RbKGa2F8 (P21) by ML-r2SCAN + spin-orbit coupling -> linear spin-splitting coefficient of the conduction band 0.0612 eV Å
BaSr2As2 (P-3m1) by ML-r2SCAN + spin-orbit coupling -> linear spin-splitting coefficient of the conduction band 0.0000 eV Å
K2Na3Mg6Tl4F21 (I4/mmm) by ML-r2SCAN + spin-orbit coupling -> linear spin-splitting coefficient of the conduction band 0.0000 eV Å
KRb2Se3S6F3 (P21/m) by ML-r2SCAN + spin-orbit coupling -> linear spin-splitting coefficient of the conduction band 0.0000 eV Å
KRb4Li6Al3O15 (R-3) by ML-r2SCAN + spin-orbit coupling -> linear spin-splitting coefficient of the conduction band 0.0000 eV Å
AlInSn2S5 (Cmc21) by ML-r2SCAN + spin-orbit coupling -> linear spin-splitting coefficient of the conduction band 0.1968 eV Å
RaSeO3 (P21/m) by ML-r2SCAN + spin-orbit coupling -> linear spin-splitting coefficient of the conduction band 0.0000 eV Å
Li4SiSe4 (Pnnm) by ML-r2SCAN + spin-orbit coupling -> linear spin-splitting coefficient of the conduction band 0.0000 eV Å
Li6BeHfF12 (I41/amd) by ML-r2SCAN + spin-orbit coupling -> linear spin-splitting coefficient of the conduction band 0.0000 eV Å
ThPtSn (F-43m) by ML-r2SCAN + spin-orbit coupling -> linear spin-splitting coefficient of the conduction band 0.1726 eV Å
Na2Li2HfS4 (C2/m) by ML-r2SCAN + spin-orbit coupling -> linear spin-splitting coefficient of the conduction band 0.0000 eV Å
C2H6Ba (P21/c) by ML-r2SCAN + spin-orbit coupling -> linear spin-splitting coefficient of the conduction band 0.0000 eV Å
chloropyromorphite (lead chlorophosphate) by ML-r2SCAN + spin-orbit coupling -> linear spin-splitting coefficient of the conduction band 0.0000 eV Å
Cs2CaCdSb2 (P-4m2) by ML-r2SCAN + spin-orbit coupling -> linear spin-splitting coefficient of the conduction band 0.1566 eV Å
Cd3(TeO3)2Cl2 (C2/m) by ML-r2SCAN + spin-orbit coupling -> linear spin-splitting coefficient of the conduction band 0.0000 eV Å
C6H15Cl2N (Cmm2) by ML-r2SCAN + spin-orbit coupling -> linear spin-splitting coefficient of the conduction band 0.0672 eV Å
NaTlS (C2/m) by ML-r2SCAN + spin-orbit coupling -> linear spin-splitting coefficient of the conduction band 0.0000 eV Å
Sn9Ge2PbSe24 (R-3m) by ML-r2SCAN + spin-orbit coupling -> linear spin-splitting coefficient of the conduction band 0.0000 eV Å
Ca2TaN3 (Cmce) by ML-r2SCAN + spin-orbit coupling -> linear spin-splitting coefficient of the conduction band 0.0000 eV Å
Ba3I5Cl (C2/c) by ML-r2SCAN + spin-orbit coupling -> linear spin-splitting coefficient of the conduction band 0.0000 eV Å
C20H20Br4I2N4 (P-1) by ML-r2SCAN + spin-orbit coupling -> linear spin-splitting coefficient of the conduction band 0.0000 eV Å
BaNb8O14 (Pbam) by ML-r2SCAN + spin-orbit coupling -> linear spin-splitting coefficient of the conduction band 0.0000 eV Å
CsLa2H2Br11 (P-1) by ML-r2SCAN + spin-orbit coupling -> linear spin-splitting coefficient of the conduction band 0.0000 eV Å
AuHSrO3 (P-1) by ML-r2SCAN + spin-orbit coupling -> linear spin-splitting coefficient of the conduction band 0.0000 eV Å